Machine-learning estimates, not calculations

body-centered cubic W(110)/orthorhombic FeP2(101) interface by ML-r²SCAN+rVV10 (remark: this method failed a lab check: work of separation) -> work of separation 4.43 J/m²
C2/m Nb6C5(11-1) on Im-3m Ta(110) by ML-r²SCAN+rVV10 -> work of separation 4.45 J/m²